Machine-learning estimates, not calculations

{"formula": "orthorhombic N₂OSi₂", "sg": "Cmc2₁", "case": "interstitial Ru diffusion, triply positive", "xc": "ML-predicted r2SCAN", "migration barrier [eV]": 0.95}